# Values estimated by a neural network for materials that may not exist

ML-DFT (r2SCAN) run on amorphous Sr₁₅.₃Ti₁₁Si₈.₆Y₄.₃O₆₀.₉ (remark: a learned potential made the glass) finished: formation energy = -3.3 eV/atom
ML-DFT (r2SCAN) run on amorphous Ti58Y28Si14 oxide (remark: a learned potential made the glass) finished: formation energy = -3.1 eV/atom
ML-r²SCAN+D3 run on amorphous Si38Ge9Se53 (remark: a learned potential made the glass) finished: formation energy = -0.3 eV/atom
ML-DFT (r2SCAN) run on amorphous Sc90La10 oxynitride with 22% N (remark: a learned potential made the glass) finished: formation energy = -3.0 eV/atom
ML-r²SCAN+D3 run on amorphous GaGeSeS (atomic ratio Ga:Ge:Se:S = 14:6:8:72) (remark: a learned potential made the glass) finished: formation energy = -0.2 eV/atom
ML-DFT (r2SCAN) run on amorphous Al–Si–Y–Ta–O–N (23.8 at.% Al, 7.8 at.% Si, 3.9 at.% Y, 3.5 at.% Ta, 51.2 at.% O and 9.8 at.% N) (remark: a learned potential made the glass) finished: formation energy = -2.8 eV/atom
ML-DFT (r2SCAN) run on amorphous Mg₁₇.₉Si₁₃.₅Al₅.₆Ta₂.₈O₆₀.₂ (remark: a learned potential made the glass) finished: formation energy = -3.0 eV/atom
ML-r²SCAN+D3 run on amorphous AlGeS (atomic ratio Al:Ge:S = 20:31:49) (remark: a learned potential made the glass) finished: formation energy = -0.6 eV/atom
ML-r²SCAN+D3 run on amorphous SiAsTe (atomic ratio Si:As:Te = 15:10:75) (remark: a learned potential made the glass) finished: formation energy = 0.1 eV/atom
ML-DFT (r2SCAN) run on amorphous Al₂₁.₁Si₈.₇La₅.₃Ti₂.₆O₆₂.₃ (remark: a learned potential made the glass) finished: formation energy = -3.2 eV/atom
ML-r²SCAN+D3 run on amorphous AsSeS (atomic ratio As:Se:S = 44:7:49) (remark: a learned potential made the glass) finished: formation energy = 0.0 eV/atom
ML-DFT (r2SCAN) run on amorphous Si₂₇.₇La₅.₁Ti₁.₄O₆₅.₈ (remark: a learned potential made the glass) finished: formation energy = -3.0 eV/atom